Q: What does ML-r²SCAN+rVV10 give for monolayer Bi2Te3 on Mg(10-10)?
A: The unrelaxed work of separation W_sep is 0.75 J/m2.

Task: estimate the ML-r²SCAN+rVV10 result for monolayer MoSi2N4 on HfTe2.
Answer: unrelaxed work of separation W_sep 0.27 J/m2

Task: estimate the ML-r²SCAN+rVV10 result for the Ti2CCl2–ML antimony telluride interface.
Answer: unrelaxed work of separation W_sep 0.22 J/m2

Task: estimate the ML-r²SCAN+rVV10 result for monolayer h-BN on Ru(0001).
Answer: unrelaxed work of separation W_sep 0.46 J/m2

Task: estimate the ML-r²SCAN+rVV10 result for the niobium disulfide–ML gallium telluride interface.
Answer: unrelaxed work of separation W_sep 0.29 J/m2

Q: What does ML-r²SCAN+rVV10 give for monolayer ZrS2 on TiSe2?
A: The unrelaxed work of separation W_sep is 0.26 J/m2.

Q: What does ML-r²SCAN+rVV10 give for the platinum(100)–ML indium monoselenide interface?
A: The unrelaxed work of separation W_sep is 1.39 J/m2.

Task: estimate the ML-r²SCAN+rVV10 result for the niobium(110)–ML molybdenum diselenide interface.
Answer: unrelaxed work of separation W_sep 1.70 J/m2

Q: What does ML-r²SCAN+rVV10 give for the silver(111)–ML germanium monosulfide interface?
A: The unrelaxed work of separation W_sep is 0.81 J/m2.

Q: What does ML-r²SCAN+rVV10 give for the vanadium ditelluride–ML bismuth selenide interface?
A: The unrelaxed work of separation W_sep is 0.26 J/m2.

Q: What does ML-r²SCAN+rVV10 give for the silver(111)–ML gallium telluride interface?
A: The unrelaxed work of separation W_sep is 0.62 J/m2.

Task: estimate the ML-r²SCAN+rVV10 result for the yttrium(0001)–ML gallium telluride interface.
Answer: unrelaxed work of separation W_sep 3.02 J/m2

Task: estimate the ML-r²SCAN+rVV10 result for monolayer GaSe on TaC(100).
Answer: unrelaxed work of separation W_sep 0.61 J/m2

Q: What does ML-r²SCAN+rVV10 give for the platinum(110)–ML palladium diselenide interface?
A: The unrelaxed work of separation W_sep is 2.01 J/m2.

Q: What does ML-r²SCAN+rVV10 give for the molybdenum(110)–ML phosphorene interface?
A: The unrelaxed work of separation W_sep is 4.83 J/m2.

Q: What does ML-r²SCAN+rVV10 give for the iridium ditelluride–ML WSSe (S side down) interface?
A: The unrelaxed work of separation W_sep is 0.31 J/m2.

Task: estimate the ML-r²SCAN+rVV10 result for monolayer ZrNCl on TaS2.
Answer: unrelaxed work of separation W_sep 0.24 J/m2

Task: estimate the ML-r²SCAN+rVV10 result for the thallium(10-10)–ML antimonene interface.
Answer: unrelaxed work of separation W_sep 0.44 J/m2

Task: estimate the ML-r²SCAN+rVV10 result for monolayer MoSSe (Se side down) on Fe(100).
Answer: unrelaxed work of separation W_sep 1.15 J/m2

Task: estimate the ML-r²SCAN+rVV10 result for the PtTe–ML platinum disulfide interface.
Answer: unrelaxed work of separation W_sep 0.34 J/m2

Q: What does ML-r²SCAN+rVV10 give for monolayer GeS on 1T-TaSe2?
A: The unrelaxed work of separation W_sep is 0.32 J/m2.

Task: estimate the ML-r²SCAN+rVV10 result for the tin(100)–ML molybdenum ditelluride interface.
Answer: unrelaxed work of separation W_sep 0.42 J/m2

Task: estimate the ML-r²SCAN+rVV10 result for monolayer ZrSe3 on Fe(110).
Answer: unrelaxed work of separation W_sep 2.51 J/m2

Q: What does ML-r²SCAN+rVV10 give for the bismuth(01-12)–ML zirconium disulfide interface?
A: The unrelaxed work of separation W_sep is 0.38 J/m2.

Task: estimate the ML-r²SCAN+rVV10 result for the palladium ditelluride–ML platinum diselenide interface.
Answer: unrelaxed work of separation W_sep 0.31 J/m2

Task: estimate the ML-r²SCAN+rVV10 result for monolayer α-In2Se3 (octahedral In down) on VN(100).
Answer: unrelaxed work of separation W_sep 0.75 J/m2

Task: estimate the ML-r²SCAN+rVV10 result for monolayer ZrS2 on Au(111).
Answer: unrelaxed work of separation W_sep 0.62 J/m2

Q: What does ML-r²SCAN+rVV10 give for monolayer BiOI on As(0001)?
A: The unrelaxed work of separation W_sep is 0.23 J/m2.

Task: estimate the ML-r²SCAN+rVV10 result for monolayer ZrS3 on Ag(100).
Answer: unrelaxed work of separation W_sep 0.77 J/m2

Q: What does ML-r²SCAN+rVV10 give for the tantalum diselenide–ML titanium trisulfide interface?
A: The unrelaxed work of separation W_sep is 0.29 J/m2.

Task: estimate the ML-r²SCAN+rVV10 result for monolayer MoSSe (Se side down) on CoSi2(111).
Answer: unrelaxed work of separation W_sep 0.39 J/m2

Task: estimate the ML-r²SCAN+rVV10 result for the zinc(10-10)–ML molybdenum diselenide interface.
Answer: unrelaxed work of separation W_sep 0.43 J/m2